Estimated by a model fitted to DFT

Formula  Space group  System  Functional  Result
CuAu-type In0.5Ga0.5As  -  selenium–tungsten defect pair (SeAs–WGa), ordered alloy structure  ML-predicted HSE06  binding energy (positive if they attract) (Se_As(+1) + W_Ga(+1) + 2 e⁻ → Se_As–W_Ga(0)) -0.06 eV
monoclinic HfO2  P21/c  Y on Hf's site next to interstitial N  ML-predicted HSE06  binding energy (positive if they attract) (between neutral defects) 2.6 eV
rutile SnO2  -  chlorine–oxygen defect pair (Cl(i)–O(i))  estimated HSE06  binding energy (positive if they attract) (Fermi level at the valence band's top) -0.6 eV
zircon-type ZrSiO4  -  indium–vacancy defect pair (InSi–VO)  ML-predicted HSE06  binding energy (positive if they attract) (In_Si(-1) + v_O(+2) → In_Si–v_O(+1)) 1.81 eV
GaN  -  vacancy–beryllium defect pair (V(Ga)–Be(i))  surrogate HSE06  binding energy (positive if they attract) (v_Ga(-1) + Be_i(+2) → v_Ga–Be_i(+1)) 3.5 eV
monoclinic ZrO2  P21/c  Al on Zr's site next to Be on Zr's site  ML-estimated HSE06  binding energy (positive if they attract) (Al_Zr(-1) + Be_Zr(-2) → Al_Zr–Be_Zr(-3)) 0.02 eV
HfZrO4  Pc  La on Zr's site next to interstitial Be, an ordered alloy  ML-predicted HSE06  binding energy (positive if they attract) (La_Zr(-1) + Be_i(-2) → La_Zr–Be_i(-3)) 0.29 eV
2H-MoS2  -  chlorine–fluorine defect pair (ClS–FS)  ML-estimated HSE06  binding energy (positive if they attract) (between neutral defects) 0.49 eV
tetragonal GeO2  -  chlorine–vacancy defect pair (ClO–VGe)  surrogate HSE06  binding energy (positive if they attract) (Cl_O(+1) + v_Ge(-1) → Cl_O–v_Ge(0)) 2.77 eV
Si  -  nitrogen–potassium defect pair (N(Si)–K(i))  ML-predicted HSE06  binding energy (positive if they attract) (Fermi level at the valence band's top) -0.04 eV
zinc-blende Si0.5Ge0.5  F-43m  carbon–fluorine defect pair (C(Ge)–F(i)), ordered alloy structure  estimated HSE06  binding energy (positive if they attract) (C_Ge(0) + F_i(+1) → C_Ge–F_i(+1)) 0.46 eV
CdTe  -  calcium–chromium defect pair (Ca(Cd)–Cr(i))  ML-estimated HSE06  binding energy (positive if they attract) (Ca_Cd(0) + Cr_i(+2) → Ca_Cd–Cr_i(+2)) 0.18 eV
Si2N2O  Cmc21  chlorine–tantalum defect pair (ClO–TaSi)  surrogate HSE06  binding energy (positive if they attract) (Cl_O(-1) + Ta_Si(0) → Cl_O–Ta_Si(-1)) 1.12 eV
α-Al2O3  R-3c  calcium–rhenium defect pair (CaAl–ReAl)  ML-estimated HSE06  binding energy (positive if they attract) (between neutral defects) 4.34 eV
InP  -  magnesium–nitrogen defect pair (Mg(In)–N(i))  surrogate HSE06  binding energy (positive if they attract) (Mg_In(-1) + N_i(0) → Mg_In–N_i(-1)) 0.4 eV
diamond (C)  -  sulfur–nickel defect pair (S(C)–Ni(i))  ML-estimated HSE06  binding energy (positive if they attract) (S_C(+2) + Ni_i(0) → S_C–Ni_i(+2)) 0.14 eV
4H-SiC  P63mc  indium–manganese defect pair (In(Si)–Mn(i))  estimated HSE06  binding energy (positive if they attract) (In_Si(0) + Mn_i(+2) → In_Si–Mn_i(+2)) 1.5 eV
hexagonal BN  -  barium–yttrium defect pair (BaB–YB)  ML-estimated HSE06  binding energy (positive if they attract) (Ba_B(0) + Y_B(0) → Ba_B–Y_B(0)) 1.3 eV
wurtzite AlN  P63mc  Sn on Al's site next to Zn on Al's site  ML-HSE06  binding energy (positive if they attract) (Sn_Al(-1) + Zn_Al(-1) → Sn_Al–Zn_Al(-2)) -0.31 eV
zinc-blende AlAs  F-43m  Mg on Al's site next to Mg on Al's site  ML-HSE06  binding energy (positive if they attract) (between neutral defects) -0.06 eV
wurtzite BeO  P63mc  iodine–nitrogen defect pair (IO–NO)  estimated HSE06  binding energy (positive if they attract) (Fermi level at mid-gap) 0.83 eV
ZnTe  -  tellurium monovacancy neighboring a vanadium interstitial  estimated HSE06  binding energy (positive if they attract) (v_Te(0) + vanadium_i(+1) → v_Te–vanadium_i(+1)) 0.88 eV
monoclinic Ga2O3  -  nitrogen–sodium defect pair (NO–NaGa)  ML-predicted HSE06  binding energy (positive if they attract) (Fermi level at mid-gap) 0.61 eV
ZnO  -  iron–zinc defect pair (Fe(i)–Zn(i))  ML-HSE06  binding energy (positive if they attract) (Fe_i(+2) + Zn_i(+2) → Fe_i–Zn_i(+4)) -1.37 eV
anatase (TiO2)  -  gallium–chromium defect pair (Ga(Ti)–Cr(i))  ML-predicted HSE06  binding energy (positive if they attract) (Ga_Ti(-1) + Cr_i(+1) → Ga_Ti–Cr_i(0)) 0.37 eV
beta-Si3N4  P63/m  carbon–iron defect pair (C(N)–Fe(i))  ML-HSE06  binding energy (positive if they attract) (C_N(+1) + Fe_i(+1) → C_N–Fe_i(+2)) 1.13 eV
zinc-blende GaAs  F-43m  F on As's site next to Te on As's site  ML-predicted HSE06  binding energy (positive if they attract) (F_As(-2) + Te_As(+1) → F_As–Te_As(-1)) 1.11 eV
tetragonal SrTiO3  I4/mcm  As on O's site next to Na on Sr's site  ML-estimated HSE06  binding energy (positive if they attract) (As_O(+5) + Na_Sr(-1) → As_O–Na_Sr(+4)) 0.8 eV
cubic In2O3  -  vacancy–beryllium defect pair (V(In)–Be(i))  estimated HSE06  binding energy (positive if they attract) (v_In(0) + Be_i(+2) → v_In–Be_i(+2)) 1.49 eV
ZnGaInO4  P2/m  arsenic–vacancy defect pair (AsIn–VGa), ordered alloy structure  surrogate HSE06  binding energy (positive if they attract) (As_In(+2) + v_Ga(-3) → As_In–v_Ga(-1)) 2.11 eV
alpha-quartz SiO2  -  lithium–lithium defect pair (Li(i)–Li(i))  ML-HSE06  binding energy (positive if they attract) (Li_i(-1) + Li_i(+1) → Li_i–Li_i(0)) 2.42 eV
GaSb  -  carbon–lithium defect pair (CGa–LiGa)  ML-predicted HSE06  binding energy (positive if they attract) (Fermi level at mid-gap) 0.65 eV